Surrogate-model predictions for possibly hypothetical materials.

When K4Na6Pd5S10O30 (space group P1) is calculated with ML-r2SCAN+SOC, the SOC-corrected r2SCAN band gap is 1.75 eV.